| formula | space group | case | theory | remark | result |
|---|---|---|---|---|---|
| PtSi(100) on a KNO$_3$(11-20) substrate | - | - | ML-r²SCAN+rVV10 with HSE06 band edges | this method failed a lab check | φ$_{Bn}$ 0.89 eV |
| tetragonal ZrO$_2$(100)/monoclinic HfZrO$_4$(001) [ferroelectric hafnia (100)] heterojunction | - | - | ML-r²SCAN+rVV10 with HSE06 band edges | - | barrier height for holes going from ZrO$_2$ to HfZrO$_4$ 0.12 eV |
| Na$_3$Ca$_3$GaAs$_2$P$_2$ | #5 | - | ML-r²SCAN and r²SCAN+rVV10 | - | static dielectric constant κ 15.5 |
| K$_6$CuSi$_2$O$_8$ | #2 | (-111) face, from the bulk band edges | ML-HSE06 hybrid DFT | - | valence band maximum below the vacuum level 4.26 eV |